{"formula": "Cr2MnAg2S6", "sg": "C2/m, No. 12", "xc": "ML-DFT-r2SCAN", "remark": "without LO-TO splitting", "highest phonon wavenumber at q = 0 (without LO–TO splitting) [cm⁻¹]": 382}
{"formula": "LuPO4", "sg": "P21/c", "xc": "ML-DFT-HSE06", "remark": "without LO-TO splitting", "highest phonon wavenumber at q = 0 (without LO–TO splitting) [cm⁻¹]": 1154}
{"formula": "TlGdS2", "sg": "R-3m", "xc": "ML-r2SCAN+rVV10", "remark": "without LO-TO splitting", "highest phonon wavenumber at q = 0 (without LO–TO splitting) [cm⁻¹]": 262}
{"formula": "DyRb5O4", "sg": "Pmmn, No. 59", "xc": "ML-r2SCAN+rVV10", "remark": "without LO-TO splitting", "highest phonon wavenumber at q = 0 (without LO–TO splitting) [cm⁻¹]": 518}
{"formula": "Sr6Si3Se7S6", "sg": "I-4m2, No. 119", "xc": "ML-r2SCAN+rVV10", "remark": "without LO-TO splitting", "highest phonon wavenumber at q = 0 (without LO–TO splitting) [cm⁻¹]": 554}
{"formula": "N2H4·H2O", "sg": "P3121", "xc": "ML-DFT-r2SCAN", "remark": "without LO-TO splitting", "highest phonon wavenumber at q = 0 (without LO–TO splitting) [cm⁻¹]": 3589}
{"formula": "W2C", "sg": "P-3m1, No. 164", "xc": "ML-DFT-r2SCAN", "remark": "without LO-TO splitting", "highest phonon wavenumber at q = 0 (without LO–TO splitting) [cm⁻¹]": 663}
{"formula": "AgBaP", "sg": "P213, No. 198", "xc": "ML-r2SCAN+rVV10", "remark": "without LO-TO splitting", "highest phonon wavenumber at q = 0 (without LO–TO splitting) [cm⁻¹]": 262}
{"formula": "KTlBr4", "sg": "P-1", "xc": "ML-r2SCAN+rVV10", "remark": "without LO-TO splitting", "highest phonon wavenumber at q = 0 (without LO–TO splitting) [cm⁻¹]": 204}
{"formula": "Ti3WRu3", "sg": "R-3", "xc": "ML-DFT-r2SCAN", "remark": "without LO-TO splitting", "highest phonon wavenumber at q = 0 (without LO–TO splitting) [cm⁻¹]": 297}
{"formula": "C12H14CaN2O8", "sg": "C2/m, No. 12", "xc": "ML-DFT-r2SCAN", "remark": "without LO-TO splitting", "highest phonon wavenumber at q = 0 (without LO–TO splitting) [cm⁻¹]": 3567}
{"formula": "Ba4Re6Bi4Pb4O29", "sg": "I23", "xc": "ML-PBEsol+U", "remark": "without LO-TO splitting", "highest phonon wavenumber at q = 0 (without LO–TO splitting) [cm⁻¹]": 821}
{"formula": "Ge5Se6", "sg": "C2/m, No. 12", "xc": "ML-r2SCAN+rVV10", "remark": "without LO-TO splitting", "highest phonon wavenumber at q = 0 (without LO–TO splitting) [cm⁻¹]": 202}
{"formula": "Pd2NbAl", "sg": "P4/mmm", "xc": "ML-DFT-r2SCAN", "remark": "without LO-TO splitting", "highest phonon wavenumber at q = 0 (without LO–TO splitting) [cm⁻¹]": 292}
{"formula": "ZnCeF5", "sg": "C2/c, No. 15", "xc": "ML-DFT-r2SCAN", "remark": "without LO-TO splitting", "highest phonon wavenumber at q = 0 (without LO–TO splitting) [cm⁻¹]": 505}
{"formula": "Ag3TlTeS", "sg": "P-3m1, No. 164", "xc": "ML-r2SCAN+rVV10", "remark": "without LO-TO splitting", "highest phonon wavenumber at q = 0 (without LO–TO splitting) [cm⁻¹]": 241}